Surrogate-model predictions (not calculations):

Zn2PN3 (100) [Cmc21] covered by Ca2PI (0001) [R-3m] was studied in ML-r2SCAN+rVV10 with HSE06 band edges, where its valence offset (film less substrate) equals -0.20 eV.
Mg3Se2S (Immm, no. 71) was studied in ML-HSE06, where its estimated band gap equals 3.01 eV.
A S-on-Ag antisite in Ag2SbPS4 (Cm, no. 8) was studied in ML-r2SCAN with HSE06 band edges (remark: further charges may be stable), where its transition level above valence band (0/-1) equals 0.56 eV.
the cesium tungsten selenide Cs2WSe4 (Pnma, no. 62) was studied in ML-HSE06, where its estimated band gap equals 2.25 eV.
A Ga dopant on a Sn site in magnesium tin oxide MgSn2O5 (Cmcm, no. 63) was studied in ML-HSE06 (remark: further charges may be stable), where its transition level above valence band (0/-1) equals 1.18 eV.
Within ML-r2SCAN+rVV10, bilayer Sb2TeSe2 (remark: this method failed a lab check) is found to have a work of separation of 0.311 J/m².
Within ML-r2SCAN and HSE06, the gadolinium gallium oxide Gd3GaO6 (R-3, no. 148) is found to have a static dielectric constant of 14.2.
the cesium titanium thallium chloride Cs3Ti2Tl3Cl14 (P4/mbm, no. 127) was studied in ML-r2SCAN, where its bulk modulus equals 15.6 GPa.
Within ML-r2SCAN+rVV10, amorphous Ga34Mg10As3In53 (remark: a learned potential made the glass) is found to have a density of 6.00 g/cm³.
An isolated Al impurity in zirconium (Im-3m, no. 229) was studied in ML-r2SCAN, where its heat of solution from its element equals -0.81 eV.
Within ML-r2SCAN, La10Ni2Sn2Ge4Sb3 (P-42m, no. 111) is found to have a plasma frequency of 1.74 eV.
a crystalline Re3NbN4/a-Al2O3 gate stack was studied in ML-r2SCAN (remark: a learned potential made the glass; this method failed a lab check), where its effective work function equals 4.95 eV.